Machine-learning estimates, not calculations

| Compound | Space group | Case | Method | Remark | Result |
|---|---|---|---|---|---|
| zinc-blende AlAs | - | helium interstitial migration, net charge 0 | estimated DFT-r2SCAN | - | migration barrier 0.82 eV |
| monoclinic InGaZnO$_4$ | #10 | (Nb$_{Ga}$ + P$_{Zn}$) complex, ordered alloy phase | estimated DFT-HSE06 | - | pairing energy ((Nb$_{Ga}$–P$_{Zn}$)[+2] from Nb$_{Ga}$[+2] + P$_{Zn}$[+1] + e⁻, positive = bound) -0.2 eV |
| HfSiO4 | I41/amd | N migration by the vacancy mechanism, zircon-type, on O's site, paired with a vacancy of O, charge +3 | ML-predicted DFT-r2SCAN | - | migration barrier 2.22 eV |
| zinc-blende ZnSe | #216 | (Sn$_{Zn}$ + Va$_{Se}$) complex | surrogate DFT-HSE06 | shallow levels aren't counted | (+2/0) charge transition level above the VBM 1.46 eV |
| zinc-blende ZnS | - | (Al$_{Zn}$ + P$_{S}$) complex | estimated DFT-HSE06 | - | pairing energy ((Al$_{Zn}$–P$_{S}$)[+1] from Al$_{Zn}$[+1] + P$_{S}$[0], positive = bound) 0.22 eV |
| alpha-quartz SiO2 | P3221 | C on Si's site next to interstitial Fe | ML-predicted DFT-HSE06 | shallow levels aren't counted | (0/−1) charge transition level below the CBM 1.19 eV |
| WS2 | P63/mmc | Sb migration by the interstitial mechanism, bulk 2H, charge +1 | ML-estimated DFT-r2SCAN | - | migration barrier 1.17 eV |
| m-ZrO$_2$ | - | (P$_{Zr}$ + Si$_{O}$) complex | ML-estimated DFT-HSE06 | shallow levels aren't counted | (+1/−1) charge transition level above the VBM 3.18 eV |
| Si-I | - | (Ag$_{Si}$ + Ga$_{Si}$) complex | ML-estimated DFT-HSE06 | - | pairing energy ((Ag$_{Si}$–Ga$_{Si}$)[−1] from Ag$_{Si}$[0] + Ga$_{Si}$[−1], positive = bound) 0.67 eV |
| rock-salt TiC | - | palladium–vacancy pair moving on the titanium sublattice | ML-predicted DFT-r2SCAN | - | migration barrier 4.67 eV |
| rutile GeO$_2$ | - | (Fe$_{Ge}$ + H$_{i}$) complex | ML-DFT-HSE06 | - | pairing energy (neutral defects, positive = bound) 3.04 eV |
| zinc-blende GaAs | F-43m | W on Ga's site next to interstitial Li | surrogate DFT-HSE06 | shallow levels aren't counted | (+2/+1) charge transition level above the VBM 0.66 eV |
| HfZrO4 | Pc | Ge on Zr's site next to interstitial Hf, an ordered alloy | estimated DFT-HSE06 | shallow levels aren't counted | (0/−1) charge transition level above the VBM 4.83 eV |
| TiO2 | P42/mnm | Co migration by the interstitial mechanism, rutile, charge 0 | ML-predicted DFT-r2SCAN | - | migration barrier 0.42 eV |
| diamond-cubic Ge | - | (Si$_{Ge}$ + Te$_{Ge}$) complex | ML-DFT-HSE06 | - | pairing energy ((Si$_{Ge}$–Te$_{Ge}$)[+2] from Si$_{Ge}$[0] + Te$_{Ge}$[+2], positive = bound) -0.08 eV |
| α-CaF$_2$ | - | (Ge$_{Ca}$ + Va$_{Ca}$) complex | estimated DFT-HSE06 | - | pairing energy ((Ge$_{Ca}$–Va$_{Ca}$)[−2] from Ge$_{Ca}$[0] + Va$_{Ca}$[−2], positive = bound) 0.3 eV |
| rhombohedral LiTaO$_3$ | - | cobalt interstitial migration, singly positive | ML-DFT-r2SCAN | - | migration barrier 1.39 eV |
| zircon-type ZrSiO$_4$ | - | carbon interstitial migration, doubly negative | ML-DFT-r2SCAN | - | migration barrier 1.48 eV |
| wurtzite GaN | #186 | (Mn$_{Ga}$ + Na$_{Ga}$) complex | ML-estimated DFT-HSE06 | - | pairing energy ((Mn$_{Ga}$–Na$_{Ga}$)[−1] from Mn$_{Ga}$[0] + Na$_{Ga}$[−1], positive = bound) 1.15 eV |
| BN | F-43m | Y on B's site next to a vacancy of N | ML-DFT-HSE06 | shallow levels aren't counted | (+1/0) charge transition level above the VBM 3.68 eV |
| HfO2 | Pca21 | W on Hf's site next to interstitial H | ML-predicted DFT-HSE06 | shallow levels aren't counted | (+2/+1) charge transition level below the CBM 2.78 eV |
| 2H-WSe2 | P63/mmc | F on Se's site next to Re on W's site | ML-estimated DFT-HSE06 | - | pairing energy ((F$_{Se}$–Re$_{W}$)[+2] from F$_{Se}$[+1] + Re$_{W}$[+1], positive = bound) -0.5 eV |
| 4H-SiC | - | (F$_{Si}$ + Cu$_{i}$) complex | estimated DFT-HSE06 | - | pairing energy ((F$_{Si}$–Cu$_{i}$)[+2] from F$_{Si}$[+1] + Cu$_{i}$[+1], positive = bound) 0.92 eV |
| wurtzite AlN | P63mc | Sn on Al's site next to Y on Al's site | estimated DFT-HSE06 | shallow levels aren't counted | (+1/−1) charge transition level above the VBM 4.37 eV |